Estimates, from a fitted model

For each compound: ML-estimated band gap [electronvolts]; ML-estimated volume per atom V₀ [Å³/atom]
BBaF2FeO3 = 2.69 12.63
Ba2CoSi1.8Mo0.2O7 (space group #15) = 3.02 14.91
Al0.06Ti1.94Cs3CuSe12 = 1.09 30.2
Ag2Ba2CoO2S2 = 1.70 18.77
Rb2SnCl5.4Br0.6 = 3.89 29.4
ErGaO6Te = 4.36 12.00
Br4PdTl2 = 1.44 34.2
Cs2Mg2In2H2O7 = 3.92 14.37